Estimated by a model fitted to DFT

| crystal | space group | system | theory | remark | result |
|---|---|---|---|---|---|
| zircon (ZrSiO4) | - | complex of a N_O substitution and substitutional N on the O sublattice | surrogate HSE06 | - | binding energy for all-neutral constituents 1.19 eV |
| monoclinic HfO2 | P21/c | Ta_Hf substitutional defect and I substituting for O on neighbouring sites | surrogate HSE06 | shallow levels aren't counted | +1/0 ionization level above the VBM 4.54 eV |
| alpha-Al2O3 | R-3c | V_O-Be_i pair | ML-HSE06 | - | binding energy (positive if they attract) (v_O(0) + Be_i(+1) → v_O–Be_i(+1)) 2.37 eV |
| 4H-SiC | - | Si-site Sc with an adjacent Si vacancy in the -2 charge state | ML-estimated r2SCAN | - | migration barrier 3.63 eV |
| hafnon, HfSiO4 | - | Hf vacancy beside Be substituting for Hf | surrogate HSE06 | shallow levels aren't counted | depth of the -3/-4 level below the CBM 4.85 eV |
| MgO | Fm-3m | Cu on Mg's site next to Ti on Mg's site | ML-estimated HSE06 | shallow levels aren't counted | ε(0/-1) referenced to the valence band edge 5.4 eV |
| h-BN | - | nearest-neighbor pair of silicon at a boron site and lithium at a boron site | ML-estimated HSE06 | - | binding energy (positive if they attract) (Li_B(-2) + Si_B(0) → Li_B–Si_B(-2)) 0.82 eV |
| bixbyite Y2O3 | - | Na_Y-S_O pair | surrogate HSE06 | - | binding energy of the 0 complex 2.11 eV |